Neural-network predictions for materials that may not exist

Compound & Space group & System & Functional & Remark & Charge-state transition level (0/-) referenced to the VBM [eV] \\
\hline
SrZr4(VO4)6 & R-3 & Zr-on-Sr antisite & ML-HSE06 & further charges may be stable & 4.41 \\